These calculated values have been blurred a little, so none is exact

Q: What does approximate HSE06 give for Mg at a site normally held by Zr and substitutional Ge on the Zr site side by side in monoclinic ZrO2 [P21/c] (remark: the host may rearrange around Ge_Zr–Mg_Zr(0))?
A: The 0/-2 level, VBM-referenced is 1.34 eV.

Task: estimate the approximate HSE06 result for Zr on Hf's site next to a vacancy of Hf in baddeleyite-type HfO2 (remark: the host may rearrange around Zr_Hf–v_Hf(-1); Zr_Hf–v_Hf(-4) may not be converged).
Answer: -1/-4 level, VBM-referenced 1.74 eV

Q: What does approximate HSE06 give for a single Se atom replacing As and a single Te atom replacing As side by side in zinc-blende GaAs [F-43m] (remark: the host may rearrange around Se_As–Te_As(0); at or just beyond a band edge in HSE06)?
A: The +2/0 level relative to the VBM is 1.89 eV.

Task: estimate the approximate r2SCAN result for mobile interstitial Ag in charge state 0 in diamond (unpaired electrons: 3) (remark: If the spin changes on the way, to 1 unpaired electrons, the barrier in r2SCAN could be as low as 4.51 eV; If the spin changes on the way, to 1 unpaired electrons, the barrier in HSE06 could be as low as 4.36 eV).
Answer: migration barrier (in all three dimensions) 6.02 eV

Task: estimate the approximate HSE06 result for an As_Si substitution next to an extra, interstitial chlorine atom in diamond cubic Si [Fd-3m].
Answer: binding energy for E_F pinned at the conduction band's bottom 0.88 eV

Task: estimate the approximate r2SCAN result for interstitial C diffusion in ZnTe [F-43m] (zinc-blende, charge -2).
Answer: hopping barrier for long-range diffusion (in all three dimensions) 0.62 eV

Q: What does approximate HSE06 give for Si on La's site next to interstitial O in hexagonal La2O3?
A: The +2/+1 level, VBM-referenced is 0.98 eV.

Task: estimate the approximate HSE06 result for the V_W-H_i complex in tungstenite (WS2) [P63/mmc].
Answer: binding energy of the neutral pair 2.72 eV

Task: estimate the approximate HSE06 result for a single Cd atom replacing Ga paired with the Fe-on-Ga substitution at nearest-neighbour distance in wurtzite GaN.
Answer: stabilization energy of the pair in Cd_Ga(-1) + Fe_Ga(0) → Cd_Ga–Fe_Ga(-1) 0.07 eV

Task: estimate the approximate HSE06 result for F on the O sublattice adjacent to F occupying one O site in rutile TiO2 (remark: sensitive to the host's soft mode).
Answer: binding energy (positive if they attract) (F_O(+1) + F_O(+1) → F_O–F_O(+2)) 0.3 eV

Task: estimate the approximate HSE06 result for the Si_Ga-Si_Ga complex in CuAu-I ordered InGaAs2 [P-4m2] (an ordered alloy) (remark: Si_Ga–Si_Ga(+2) can rearrange into a lower defect).
Answer: binding energy (positive if they attract) (Si_Ga(+1) + Si_Ga(+1) → Si_Ga–Si_Ga(+2)) -0.3 eV

Task: estimate the approximate r2SCAN result for Zr(i) carrying total charge +4 in zinc-blende CdTe.
Answer: kinetic barrier to long-range diffusion (in all three dimensions) 1.61 eV

Task: estimate the approximate r2SCAN result for the +2 state of Ge_i in ZnO (wurtzite) (remark: In r2SCAN a form with the displaced host atom further from the guest, or the host further rearranged, lies up to 0.3 eV below the lowest compact form).
Answer: migration energy (within the (0 0 1) plane) 0.74 eV

Task: estimate the approximate r2SCAN result for F_int in fcc Al.
Answer: migration barrier (in all three dimensions) 0.63 eV

Task: estimate the approximate HSE06 result for substitutional Mg on the Zn site paired with an extra F atom between lattice sites at nearest-neighbour distance in InGaZnO4 [P2/m] (an ordered alloy) (remark: Mg_Zn–F_i(+1) can rearrange into a lower defect; Mg_Zn–F_i can rearrange into a lower defect; the host may rearrange around Mg_Zn–F_i(+1)).
Answer: transition level above valence band (+1/0) -0.27 eV

Task: estimate the approximate r2SCAN result for the -2 state of vacancy-assisted Zr on B sites (with V_B) in BAs (zinc-blende).
Answer: migration enthalpy (in all three dimensions) 3.47 eV

Task: estimate the approximate HSE06 result for Mo substituting for In beside substitutional Hf on the In sublattice in bixbyite In2O3 (remark: Hf_In–Mo_In(+4) may not be converged).
Answer: binding energy (attraction positive) for Hf_In(+1) + Mo_In(+3) → Hf_In–Mo_In(+4) -0.8 eV

Q: What does approximate HSE06 give for a beryllium atom occupying an aluminum site next to substitutional beryllium on the aluminum sublattice in zinc-blende AlAs?
A: The binding energy (Fermi level at the valence band's top) is 0.52 eV.

Q: What does approximate HSE06 give for a vacancy on the O site next to a V_Zr vacancy in HfZrO4 [Pc] (an ordered alloy) (remark: the host may rearrange around v_O–v_Zr(0))?
A: The transition level below conduction band (0/-2) is 4.32 eV.

Q: What does approximate HSE06 give for a complex of In substituting for Sn and Nb on the Sn site in cassiterite (SnO2)?
A: The binding energy (positive if they attract) (In_Sn(-1) + Nb_Sn(+1) → In_Sn–Nb_Sn(0)) is 1.01 eV.

Task: estimate the approximate HSE06 result for substitutional Be on the Al sublattice paired with a Zr atom occupying an Al site in wurtzite AlN.
Answer: binding energy of the complex formed via Be_Al(0) + Zr_Al(+1) → Be_Al–Zr_Al(+1) 0.29 eV

Task: estimate the approximate HSE06 result for a nearest-neighbor pair of a missing Si atom and a C atom occupying a Si site in 3C-SiC (remark: C_Si–v_Si(+1) can rearrange into a lower defect; C_Si–v_Si can rearrange into a lower defect).
Answer: (+1/0) level measured from the valence band maximum 0.68 eV

Q: What does approximate HSE06 give for C on O's site in α-Al2O3?
A: The +3/+2 level relative to the VBM is 2.26 eV.

Task: estimate the approximate HSE06 result for N on the O site next to a V_Ga vacancy in β-Ga2O3 (remark: N_O–v_Ga(-4) may not be converged; N_O–v_Ga can rearrange into a lower defect; v_Ga can rearrange into a lower defect).
Answer: equilibrium binding energy at the conduction band's bottom -1.42 eV